Estimated by a model fitted to DFT

At the ML-predicted r²SCAN+rVV10 level, Pd(111) bonded to fluorite-type BaF2(111) (remark: this method failed a lab check: a work of adhesion's change between two substrates) shows a work of separation of 0.65 J/m².
According to ML-predicted r²SCAN+rVV10, the Co2Si(101)/hexagonal CdSe(10-10) interface (remark: this method failed a lab check: work of separation) has a work of separation of 1.82 J/m².
According to ML-predicted r²SCAN+rVV10, the KErTe2(0001)/YScO3(001) interface has a work of separation of 0.38 J/m².
According to ML-predicted r²SCAN+rVV10, Pm-3m Pd3Sn(111) on Pm-3m TaIr3(111) has a work of separation of 4.41 J/m².
At the ML-predicted r²SCAN+rVV10 level, the TaN(11-20) [P-62m]/WC(10-10) interface shows a work of separation of 2.42 J/m².
At the ML-predicted r²SCAN+rVV10 level, In(101) bonded to B-terminated aluminium diboride-type NbB2(0001) (remark: this method has passed no lab check, and failed one on pairs that react) shows a work of separation of 1.79 J/m².
At the ML-predicted r²SCAN+rVV10 level, the V8N(110)/MgH2(110) interface (remark: this method failed a lab check: work of separation) shows a work of separation of 2.6 J/m².
At the ML-predicted r²SCAN+rVV10 level, Fm-3m CdO(100) on Pnna BiNbO4(110) shows a work of separation of 1.05 J/m².
According to ML-predicted r²SCAN+rVV10, the Tm(10-10)/MnTe(10-10) interface (remark: this method failed a lab check: work of separation) has a work of separation of 1.87 J/m².
According to ML-predicted r²SCAN+rVV10, the TaGe2(10-11)/TaN(11-20) [P-62m] interface has a work of separation of 2.23 J/m².
According to ML-predicted r²SCAN+rVV10, the BaMoO3(100)/CrB4(100) interface has a work of separation of 3.78 J/m².
According to ML-predicted r²SCAN+rVV10, the Nb2C(100)/Ca2Ge(001) interface (remark: this method failed a lab check: work of separation) has a work of separation of 2.04 J/m².
At the ML-predicted r²SCAN+rVV10 level, Pca21 HfO2(110) on R-3 BaSnF6(01-12) shows a work of separation of 1.9 J/m².
At the ML-predicted r²SCAN+rVV10 level, the Pd3Sn(111)/SrZn2P2(0001) interface (remark: this method failed a lab check: work of separation) shows a work of separation of 1.45 J/m².
At the ML-predicted r²SCAN+rVV10 level, the Co2Si(100)/monoclinic BiVO4(010) interface (remark: this method failed a lab check: work of separation) shows a work of separation of 1.89 J/m².
At the ML-predicted r²SCAN+rVV10 level, the MoGe2(101)/Ni3C(11-23) interface shows a work of separation of 3.5 J/m².
At the ML-predicted r²SCAN+rVV10 level, the YGa2(10-11)/Er(0001) interface shows a work of separation of 2.52 J/m².
At the ML-predicted r²SCAN+rVV10 level, P6/mmm VB2(10-12) on P-4m2 CdZnTe2(100) [zincblende (110)] (remark: this method failed a lab check: work of separation) shows a work of separation of 1.57 J/m².
According to ML-predicted r²SCAN+rVV10, the CaTi2O4(010)/KLaTe2(10-14) interface (remark: this method failed a lab check: work of separation) has a work of separation of 1.17 J/m².
According to ML-predicted r²SCAN+rVV10, Fm-3m LuS(100) on R-3m Sb2Te3(0001) (remark: this method failed a lab check: work of separation) has a work of separation of 0.95 J/m².
According to ML-predicted r²SCAN+rVV10, I4/mmm TiH2(101) on I4/mcm Ta2Ni(211) has a work of separation of 3.52 J/m².
At the ML-predicted r²SCAN+rVV10 level, the BaPd(111)/Rh2P(111) interface shows a work of separation of 1.9 J/m².
According to ML-predicted r²SCAN+rVV10, the TaC(100)/ScN(100) interface (remark: this method failed a lab check: work of separation) has a work of separation of 3.55 J/m².
According to ML-predicted r²SCAN+rVV10, P4/nmm BaHCl(001) on I4/mmm K2MgH4(001) has a work of separation of 0.19 J/m².